CaSnO3/PbHf0.5Ge0.5O3 on BaSn0.5Ti0.5O3(001) | an ML model of a dielectric-dependent hybrid with spin–orbit coupling (remark: this method failed a lab check) | E_v(CaSnO₃) - E_v(PbHf₀.₅Ge₀.₅O₃) -1.5 eV
Nb6TeSe2 (space group C2/m) | ML-r2SCAN+rVV10 | ΔH_f -0.5 eV per atom
a-Si₀.₃₄In₀.₃₂Sn₀.₂₆Zn₀.₀₈Ox | ML-r2SCAN+rVV10 (remark: a learned potential made the glass) | density (d) 5.1 g/cc
Rb₂TeC₂ (space group P3̄m1), evaluated at temperature T = 300 K | ML-DFT (r2SCAN) | lattice thermal conductivity κ_l in the absence of isotopic disorder 2.7 W m⁻¹ K⁻¹
BaCa2MgSi2O8 (space group P-3), (0001) surface | ML-r2SCAN+rVV10 | surface energy 1.2 J m-2
film of SiNi on a-ZrO₂ | ML-DFT (r2SCAN) (remark: a learned potential made the glass) | unrelaxed work of adhesion 1.6 J m-2
a-Se₀.₄₆Bi₀.₂₇As₀.₂₁Ga₀.₀₆ | ML-r2SCAN+rVV10 (remark: a learned potential made the glass) | density (d) 5.8 g/cc
Au3W2Bi2 (space group P3m1) | ML-DFT (r2SCAN) | plasma frequency ω_p 4.1 eV
PbHf₀.₅Ti₀.₅O₃/Ba₀.₅Sr₀.₅HfO₃ heterojunction grown on CaZr₀.₇₅Ti₀.₂₅O₃(001) | an ML model of a dielectric-dependent hybrid with spin–orbit coupling (remark: this method failed a lab check) | E_c(Ba₀.₅Sr₀.₅HfO₃) - E_c(PbHf₀.₅Ti₀.₅O₃) 1.5 eV
SrLaAgSe₂S (space group Cmcm), Va_S defect | ML-DD-RSH-CAM (remark: further charges may be stable) | (0/+1) donor level above the valence band 1.3 eV
In₂IrO₅ (space group P2/m) | ML-DFT (r2SCAN) | room-temperature resistivity 58 μΩ-cm
K₂PtRh₂Se₆ (space group C2/m) | ML-DFT (r2SCAN) | hole effective mass m_h* 1.7 m0
Ag3NSO3 (space group R3c) | ML-r2SCAN+rVV10 | estimated bandgap 1.2 eV
a-Sb₀.₆₂Se₀.₃₈ | ML-DFT (r2SCAN) (remark: a learned potential made the glass) | static k value 39
YHfFeSi₂ (space group C2/m) | ML-DFT (r2SCAN) | ΔH_f -0.7 eV per atom
Na₂PdS₂ (space group Cmc2₁) | ML-DFT (r2SCAN) | elastic shear modulus 19 GPa
Bi₂Ge₂O₇(100) surface (space group C2/m), from the bulk band edges | ML-hybrid DFT (HSE06) | ionization potential (IP) 6.2 eV
Ba₂HgS₅ (space group Pnma) | ML-r2SCAN+rVV10 (remark: without LO-TO splitting) | highest phonon wavenumber at q = 0 (without LO–TO splitting) 482 cm^-1
film of crystalline Ni₃Ta on a-Al₂O₃ | ML-DFT (r2SCAN) (remark: a learned potential made the glass; this method failed a lab check) | WF_eff 4.3 eV
Ba9Hg2Te9 (space group P4/mmm), (001) surface | ML-r2SCAN+rVV10 | surface energy 0.3 J m-2
Zn₂TeS (space group I4̄2d), Va_S defect, under the most favorable growth conditions for the defect | ML-r2SCAN+rVV10 with HSE06 band edges (remark: further charges may be stable) | formation energy with the Fermi level at midgap 1.9 eV
ZrN(100) contact to ML GaSe | ML-r2SCAN+rVV10 with HSE06 band edges (remark: this method failed a lab check) | φ_Bn 0.5 eV
LiC(011) [Immm] with a Hf₅Al₃N(101̄0) [P6₃/mcm] overlayer | ML-r2SCAN+rVV10 (remark: this method failed a lab check) | work of separation W_sep 1.2 J m-2
ZnCd2Te3 (space group Cc), (010) surface | ML-DFT (r2SCAN) | surface energy 0.3 J m-2